# Properties predicted by machine learning for possibly hypothetical materials

PdScF₆(101̄) surface [#2], from the bulk band edges by ML-r²SCAN => ionization potential 8.14 eV
AlGa₂N₃(110) surface [#36], from the bulk band edges by ML-r²SCAN => ionization potential 6.15 eV
YBO₂Te(110) surface [#36], from the bulk band edges by ML-HSE => ionization potential 5.14 eV
KPbPS₄(210) surface [#62], from the bulk band edges by ML-HSE => ionization potential 6.03 eV
Pr₂TeSe₂(101) surface [#62], from the bulk band edges by ML-r²SCAN (remark: 4f levels left out) => ionization potential 5.44 eV
Rb₂NaLa(GaO₃)₂(102̄) surface [#14], from the bulk band edges by ML-r²SCAN => ionization potential 4.58 eV
LaAuO2 [P63/mmc], (0001) surface, from the bulk band edges by ML-r²SCAN => ionization potential 4.76 eV
Rb₂SeBr₆(100) surface [#128], from the bulk band edges by ML-HSE => ionization potential 6.91 eV
ordered Zr₀.₂₅Ti₀.₇₅O₂(100) surface [#2], from the bulk band edges by ML-r²SCAN => ionization potential 7.63 eV
Zn2NBr [Pna21], (110) surface, from the bulk band edges by ML-r²SCAN => ionization potential 6.20 eV
Ba6Cd2Sn2O13 [Cc], (021) surface, from the bulk band edges by ML-r²SCAN => ionization potential 4.02 eV
Sr₂SiP₂(110) surface [#5], from the bulk band edges by ML-r2SCAN+rVV10 => ionization potential 2.95 eV
CaSe [Fm-3m], (100) surface, from the bulk band edges by ML-r2SCAN+rVV10 => ionization potential 4.97 eV
Cd₂Cl₃F(201̄) surface [#12], from the bulk band edges by ML-r2SCAN+rVV10 => ionization potential 8.29 eV
Gd₃SO₆(BO₃) [#173], (112̄0) facet, from the bulk band edges by ML-HSE => ionization potential 6.29 eV
Sc2Te3 [P3m1], (20-21) surface, from the bulk band edges by ML-r²SCAN => ionization potential 5.16 eV